At the ML-DFT-r2SCAN level, amorphous Ni67Hf17Zr16 (remark: a learned potential made the glass; the modulus is about 15% above a fully relaxed glass's) shows a modulus of elasticity in tension of 110 GPa. At the ML-r²SCAN+rVV10 level, amorphous Al69Ti26Zr5 oxide (remark: a learned potential made the glass) shows a modulus of elasticity in tension of 151 GPa. At the ML-DFT-r2SCAN level, a-CoSiB (atomic ratio Co:Si:B = 68:14:18) (remark: a learned potential made the glass; the modulus is about 15% above a fully relaxed glass's) shows a modulus of elasticity in tension of 188 GPa. According to ML-r²SCAN+rVV10, non-crystalline Ba14.9Sn12.9Al5.5Zr5.9O60.8 (remark: a learned potential made the glass) has a modulus of elasticity in tension of 74 GPa. At the ML-DFT-r2SCAN level, amorphous Co62B18Sn20 (remark: a learned potential made the glass; the modulus is about 15% above a fully relaxed glass's) shows a modulus of elasticity in tension of 118 GPa. According to ML-r²SCAN+rVV10, non-crystalline Zn27.3Ge10.7W3.3O58.7 (remark: a learned potential made the glass) has a modulus of elasticity in tension of 79 GPa. At the ML-r²SCAN+rVV10 level, non-crystalline Zn38.7Al9.1O52.3 (remark: a learned potential made the glass) shows a modulus of elasticity in tension of 93 GPa. At the ML-r²SCAN+rVV10 level, non-crystalline AgAsSe (atomic ratio Ag:As:Se = 22:24:54) (remark: a learned potential made the glass) shows a modulus of elasticity in tension of 26.1 GPa. At the ML-r²SCAN+rVV10 level, non-crystalline Zr19.9Nb9.9La2.2O67.9 (remark: a learned potential made the glass) shows a modulus of elasticity in tension of 115 GPa. According to ML-r²SCAN+rVV10, non-crystalline Al–B–Zr–O–N (32.4 at.% Al, 6 at.% B, 4.7 at.% Zr, 36.4 at.% O and 20.5 at.% N) (remark: a learned potential made the glass) has a modulus of elasticity in tension of 166 GPa. At the ML-r²SCAN+rVV10 level, a-Ge₀.₅₁W₀.₂₆Hf₀.₂₃O₂.₂₆ (remark: a learned potential made the glass) shows a modulus of elasticity in tension of 49.5 GPa. At the ML-r²SCAN+rVV10 level, non-crystalline Zn20.9Sn15.6Ga4.5O58.9 (remark: a learned potential made the glass) shows a modulus of elasticity in tension of 113 GPa.